Predictions of a model fitted to DFT for known or invented materials (not first-principles results).

We ran ML-DFT-r2SCAN on Ti3GaFeMo4Rh3 (No. 164) and found that its G is 93 GPa.

When Sr3Ge2Bi4 (No. 2) is calculated with ML-DFT-PBEsol, the G is 14.5 GPa.